At the ML-r2SCAN+rVV10 level, amorphous Li46Bi30Pb24 oxide (remark: a learned potential made the glass) shows a formation energy per atom (E_form) of -1.59 eV per atom. According to ML-r2SCAN+rVV10, bilayer SnP2S6 (remark: this method failed a lab check) has a work of separation of 0.245 J/m². According to ML-HSE06, Ag2Sr2(SO4)3 [I213, #199] (remark: without LO-TO splitting) has a highest optical phonon frequency at Γ of 1206 cm^-1. According to ML-r2SCAN with HSE06 band edges, Si-site Ga in full-Heusler Fe2TiSi (in the growth environment that most promotes this defect) (remark: further charges may be stable) has a formation energy (EF = Eg/2) of -0.07 eV. At the ML-r2SCAN level, BaSi(PO4)2 [R-3m] shows an ε_elec from r2SCAN of 2.79. At the ML-r2SCAN+rVV10 level, non-crystalline Sn–Mg–Si–O (24.1 at.% Sn, 9.5 at.% Mg, 2.9 at.% Si and 63.5 at.% O) (remark: a learned potential made the glass) shows a tensile modulus of 124 GPa. According to ML-PBEsol, MnPt5Sn [P4/mmm, #123] has a shear modulus μ of 74 GPa. At the ML-r2SCAN+rVV10 level, a Ti5Si4(001)/AlGaN2(010) [wurtzite (10-10)] junction (remark: this method failed a lab check) shows a work of separation of 2.75 J/m². According to ML-r2SCAN+rVV10, non-crystalline Al–Sc–O (22.4 at.% Al, 17.6 at.% Sc and 60 at.% O) (remark: a learned potential made the glass) has a formation energy per atom (E_form) of -3.48 eV per atom. At the ML-PBEsol level, HfZrTaGaO8 [I-42m, #121] shows a bulk modulus B0 of 228 GPa. At the ML-r2SCAN with HSE06 band edges level, the BaSi/c-BN(001) contact (remark: this method failed a lab check) shows a Schottky barrier Φn of 2.89 eV. According to ML-r2SCAN, the Fe–Pt exchange defect in Fe4Pd4Pt [I4/mmm, #139] (charge: 0) has a site-exchange energy for two neighboring atoms of 0.23 eV. At the ML-r2SCAN and HSE06 level, ordered Zn0.5Mg0.5F2 [I4/mcm, #140] shows a clamped-ion dielectric permittivity ε(∞) of 2.16. According to an ML model of a dielectric-dependent hybrid + spin-orbit coupling, YScO3/Sr0.5Pb0.5HfO3 on La0.5Y0.5ScO3(001) (remark: this method failed a lab check) has an Ec(second layer) - Ec(first layer) of -1.83 eV. At the ML-r2SCAN level, CsGd(SO4)2 [P-3] (remark: without LO-TO splitting) shows a highest optical phonon frequency at Γ of 1241 cm^-1. At the ML-r2SCAN level, NbTe2 on InGaP2(001) shows an interface energy E_int of 0.68 J/m².